{"formula": "La3Pt3Ge", "sg": "C2/m", "xc": "ML-r2SCAN meta-GGA", "imaginary dielectric function ε2(633 nm)": 13.9}
{"formula": "zirconium iridium silicide Zr2Ir3Si", "sg": "R-3m, No. 166", "xc": "ML-r2SCAN meta-GGA", "imaginary dielectric function ε2(633 nm)": 23.0}
{"formula": "YbPdSn2 intermetallic", "sg": "Cmcm, No. 63", "xc": "ML-r2SCAN meta-GGA", "imaginary dielectric function ε2(633 nm)": 17.5}
{"formula": "Ta6IrAu intermetallic", "sg": "Pm-3, No. 200", "xc": "ML-r2SCAN meta-GGA", "imaginary dielectric function ε2(633 nm)": 37.4}
{"formula": "yttrium chromium iron silicide Y2CrFeSi2", "sg": "Pmm2, No. 25", "xc": "ML-r2SCAN meta-GGA", "imaginary dielectric function ε2(633 nm)": 16.4}
{"formula": "Pd2PtSn intermetallic", "sg": "F-43m, No. 216", "xc": "ML-r2SCAN meta-GGA", "imaginary dielectric function ε2(633 nm)": 10.8}
{"formula": "Ni5Hg4In intermetallic", "sg": "P4/mmm, No. 123", "xc": "ML-r2SCAN meta-GGA", "imaginary dielectric function ε2(633 nm)": 11.6}
{"formula": "Li6UPd12 intermetallic", "sg": "R-3, No. 148", "xc": "ML-r2SCAN meta-GGA", "imaginary dielectric function ε2(633 nm)": 19.4}
{"formula": "ScNbFe2 intermetallic", "sg": "Fm-3m, No. 225", "xc": "ML-r2SCAN meta-GGA", "imaginary dielectric function ε2(633 nm)": 24.1}
{"formula": "lanthanum gold carbide La4AuC", "sg": "C2/c, No. 15", "xc": "ML-r2SCAN meta-GGA", "imaginary dielectric function ε2(633 nm)": 15.5}
{"formula": "Sr2Pt2GaSi3", "sg": "Cm", "xc": "ML-r2SCAN meta-GGA", "imaginary dielectric function ε2(633 nm)": 10.8}
{"formula": "erbium zirconium vanadium nitride Er10Zr6V7N25", "sg": "P1, No. 1", "xc": "ML-r2SCAN meta-GGA", "imaginary dielectric function ε2(633 nm)": 6.7}
{"formula": "BaSr3Ca2Pt9Au6", "sg": "F-43m, No. 216", "xc": "ML-r2SCAN meta-GGA", "imaginary dielectric function ε2(633 nm)": 19.6}
{"formula": "Ba10La9In14Pt16 intermetallic", "sg": "P-31m, No. 162", "xc": "ML-r2SCAN meta-GGA", "imaginary dielectric function ε2(633 nm)": 14.0}
{"formula": "lanthanum gold sulfide La5AuS4", "sg": "C2/m, No. 12", "xc": "ML-r2SCAN+rVV10", "imaginary dielectric function ε2(633 nm)": 3.5}
{"formula": "Eu2YMg9 intermetallic", "sg": "R-3m, No. 166", "xc": "ML-r2SCAN meta-GGA", "imaginary dielectric function ε2(633 nm)": 12.6}
{"formula": "Ba2MnAg4Zn3 intermetallic", "sg": "P-4m2, No. 115", "xc": "ML-r2SCAN meta-GGA", "imaginary dielectric function ε2(633 nm)": 14.4}
{"formula": "Sr3La16Rh9Au3", "sg": "Cmme", "xc": "ML-r2SCAN meta-GGA", "imaginary dielectric function ε2(633 nm)": 15.3}
{"formula": "Ca8CuIn2 intermetallic", "sg": "C2/m, No. 12", "xc": "ML-r2SCAN meta-GGA", "imaginary dielectric function ε2(633 nm)": 12.0}
{"formula": "Ba3Mn8Zn3 intermetallic", "sg": "Immm, No. 71", "xc": "ML-r2SCAN meta-GGA", "imaginary dielectric function ε2(633 nm)": 15.2}
{"formula": "ZnGaAg", "sg": "F-43m", "xc": "ML-r2SCAN meta-GGA", "imaginary dielectric function ε2(633 nm)": 12.2}
{"formula": "Th15Sc5B24Ru16", "sg": "P-6m2, No. 187", "xc": "ML-r2SCAN meta-GGA", "imaginary dielectric function ε2(633 nm)": 24.0}
{"formula": "GaHfSnN", "sg": "P63mc", "xc": "ML-r2SCAN meta-GGA", "imaginary dielectric function ε2(633 nm)": 20.5}
{"formula": "YTi2Zr2 intermetallic", "sg": "P4/mbm, No. 127", "xc": "ML-r2SCAN meta-GGA", "imaginary dielectric function ε2(633 nm)": 26.2}
{"formula": "VPdCu intermetallic", "sg": "P4/nmm, No. 129", "xc": "ML-r2SCAN meta-GGA", "imaginary dielectric function ε2(633 nm)": 28.2}
{"formula": "Hf2BiAg2 intermetallic", "sg": "P21/m, No. 11", "xc": "ML-r2SCAN+rVV10", "imaginary dielectric function ε2(633 nm)": 21.4}
{"formula": "Y3GaTe2", "sg": "C2/m", "xc": "ML-r2SCAN meta-GGA", "imaginary dielectric function ε2(633 nm)": 9.0}
{"formula": "CaRu2Ga6 intermetallic", "sg": "Immm, No. 71", "xc": "ML-r2SCAN meta-GGA", "imaginary dielectric function ε2(633 nm)": 18.6}
{"formula": "calcium thorium yttrium arsenide CaThY2As4", "sg": "P-3m1, No. 164", "xc": "ML-r2SCAN+rVV10", "imaginary dielectric function ε2(633 nm)": 9.7}
{"formula": "Sc3NiCu2 intermetallic", "sg": "Cmmm, No. 65", "xc": "ML-r2SCAN meta-GGA", "imaginary dielectric function ε2(633 nm)": 7.4}
{"formula": "ordered LaIn1.5Ga0.5", "sg": "Pmm2, No. 25", "xc": "ML-r2SCAN meta-GGA", "imaginary dielectric function ε2(633 nm)": 16.3}
{"formula": "BaAg2Zn intermetallic", "sg": "R3m, No. 160", "xc": "ML-r2SCAN meta-GGA", "imaginary dielectric function ε2(633 nm)": 8.7}